Estimated by a model fitted to DFT

compound; space group; system; method; remark; result
bixbyite In2O3; Ia-3; sulfur on the oxygen site next to a carbon interstitial; estimated HSE06; -; binding energy for all-neutral constituents 0.38 eV
diamond cubic Si; Fd-3m; scandium at a silicon site beside a B_Si substitution; surrogate HSE06; shallow levels aren't counted; (0/-1) level measured from the valence band maximum 0.42 eV
TiO2; P42/mnm; fluorine migration by the interstitial mechanism, rutile, charge +1; ML-estimated r2SCAN; -; diffusion barrier 1.5 eV
α-Al2O3; R-3c; Ta-on-Al substitution immediately neighbouring the O_i defect; estimated HSE06; shallow levels aren't counted; ε(+2/0) measured down from the conduction band edge 5.33 eV
wurtzite GaN; -; extra, interstitial H atom beside Ti in place of one Ga atom; surrogate HSE06; -; binding energy with pair and constituents neutral 1.69 eV
wurtzite AlN; P63mc; N interstitial immediately neighbouring the Ca-on-Al substitution; ML-HSE06; -; complex binding energy, Ca_Al(0) + N_i(+1) → Ca_Al–N_i(+1) 1.24 eV
InGaZnO4; P2/m; Sc_In-Y_Ga complex, an ordered alloy; ML-estimated HSE06; -; binding energy for Sc_In(0) + Y_Ga(+1) → Sc_In–Y_Ga(+1) 0.16 eV
germanium; -; first-neighbour pair formed by the Be interstitial and Te substituting for Ge; surrogate HSE06; -; binding energy (positive if they attract) (Fermi level at the valence band's top) -0.21 eV
TiN; -; substitutional W on the N sublattice diffusing with a N vacancy, rock-salt; ML-predicted r2SCAN; -; migration barrier 3.67 eV
zinc-blende ZnTe; -; Mg occupying one Zn site immediately neighbouring one P atom in place of a host Te atom; surrogate HSE06; -; binding energy evaluated at the valence band's top 0.27 eV
hexagonal La2O3; P-3m1; Be replacing a La atom paired with a K interstitial; ML-predicted HSE06; -; binding energy in the neutral charge state 4.92 eV
zinc-blende GaAs; F-43m; interstitial Cr next to interstitial vanadium (V, which isn't a vacancy); estimated HSE; shallow levels aren't counted; ε(+/0) − Ev 1.14 eV
C; Fd-3m; substitutional Si on the C site directly beside one B atom in place of a host C atom; surrogate HSE06; shallow levels aren't counted; thermodynamic +1/0 level above the valence band 0.29 eV
monoclinic HfO2; -; Li at a site normally held by Hf directly beside Br on the O sublattice; surrogate HSE06; -; reaction energy gain for Br_O(+1) + Li_Hf(-3) → Br_O–Li_Hf(-2) 2.27 eV
rutile GeO2; P42/mnm; 1NN complex of an extra K atom between lattice sites with a single C interstitial; ML-estimated HSE06; shallow levels aren't counted; ε(+3/+2) − E_V 1.74 eV
β-Si3N4; -; S_N substitutional defect with substitutional Al on the Si site as its nearest neighbour; ML-HSE06; shallow levels aren't counted; transition level above valence band (0/-2) 5.14 eV